1. Sb4Ti3O12 (Pc): ML-r2SCAN meta-GGA largest shear component of the piezoelectric strain tensor 90 pC/N
2. TaOCl3 (P-421m): ML-r²SCAN+rVV10 and r²SCAN largest shear component of the piezoelectric strain tensor 1.94 pC/N
3. BaCrF5 (P212121): ML-r²SCAN+U and HSE06 largest shear component of the piezoelectric strain tensor 2.66 pC/N
4. Ag3B6H12Se4Br (P63mc): ML-r2SCAN meta-GGA largest shear component of the piezoelectric strain tensor 5.4 pC/N
5. chalcopyrite-type BeSiP2: ML-r2SCAN meta-GGA largest shear component of the piezoelectric strain tensor 1.45 pC/N
6. Mg2TeSiP4 (I-4): ML-r2SCAN meta-GGA largest shear component of the piezoelectric strain tensor 6.2 pC/N
7. BeCaB4O8 (Imm2): ML-r2SCAN meta-GGA largest shear component of the piezoelectric strain tensor 4.9 pC/N
8. lanthanum vanadium cobalt antimonide LaVCo2Sb2 (Pmn21): ML-r2SCAN meta-GGA largest shear component of the piezoelectric strain tensor 28.2 pC/N
9. Sr4Ga6O12Te (I-43m): ML-r2SCAN meta-GGA largest shear component of the piezoelectric strain tensor 11.7 pC/N
10. NiGe(PO4)2 (R3): ML-r²SCAN+U and HSE06 largest shear component of the piezoelectric strain tensor 1.60 pC/N
11. SrCaBiSbO6 (P3): ML-r2SCAN meta-GGA largest shear component of the piezoelectric strain tensor 17.4 pC/N
12. barium zinc manganese fluoride BaZnMnF6 (P312): ML-r²SCAN+U and HSE06 largest shear component of the piezoelectric strain tensor 6.4 pC/N
13. K5Pr4Si4O16F (I-4): ML-r2SCAN meta-GGA largest shear component of the piezoelectric strain tensor 3.37 pC/N
14. bismuth tungsten oxide BiWO4 (C2): ML-r2SCAN meta-GGA largest shear component of the piezoelectric strain tensor 96 pC/N
15. Ba2CaSbAs (Cmc21): ML-r²SCAN+rVV10 and r²SCAN largest shear component of the piezoelectric strain tensor 12.5 pC/N
16. Ba3Nb5O14N (Cm): ML-r2SCAN meta-GGA largest shear component of the piezoelectric strain tensor 31.5 pC/N
17. AgSc3As2Se2 (P-4m2): ML-r2SCAN meta-GGA largest shear component of the piezoelectric strain tensor 5.9 pC/N
18. MgTi(PO4)2 (R3): ML-r²SCAN+U and HSE06 largest shear component of the piezoelectric strain tensor 2.42 pC/N
19. sodium niobium oxide NaNb3O8 (Cm): ML-r2SCAN meta-GGA largest shear component of the piezoelectric strain tensor 39 pC/N
20. PbBi2V2O9 (Cmc21): ML-r2SCAN meta-GGA largest shear component of the piezoelectric strain tensor 78 pC/N
21. Rb12B24Br3ClO40 (R3m): ML-r2SCAN meta-GGA largest shear component of the piezoelectric strain tensor 7.3 pC/N
22. TmYO2BrCl (P3m1): ML-r2SCAN meta-GGA largest shear component of the piezoelectric strain tensor 5.1 pC/N
23. bismuth scandium indium oxide BiScIn2O6 (R3): ML-r2SCAN meta-GGA largest shear component of the piezoelectric strain tensor 15.8 pC/N
24. CsNiRhF6 (P312): ML-r²SCAN+U and HSE06 largest shear component of the piezoelectric strain tensor 3.11 pC/N
25. LiInP2O7 (P21): ML-r²SCAN+U and HSE06 largest shear component of the piezoelectric strain tensor 3.9 pC/N
26. calcium bismuth indium sulfide Ca2BiInS5 (Cmc21): ML-r²SCAN+rVV10 and r²SCAN largest shear component of the piezoelectric strain tensor 26.4 pC/N
27. Ho2Zn2Te2SeS2 (P-4m2): ML-r2SCAN meta-GGA largest shear component of the piezoelectric strain tensor 4.6 pC/N
28. Zn4SbPI2 (I-42m): ML-r²SCAN+rVV10 and r²SCAN largest shear component of the piezoelectric strain tensor 6.8 pC/N
29. TlMoP2O7 (P21): ML-r²SCAN+U and HSE06 largest shear component of the piezoelectric strain tensor 7.1 pC/N
30. NaCaMnGeO5 (C2): ML-r²SCAN+U and HSE06 largest shear component of the piezoelectric strain tensor 9.8 pC/N
31. BaSiAg2Te4S6 (I222): ML-r2SCAN meta-GGA largest shear component of the piezoelectric strain tensor 34 pC/N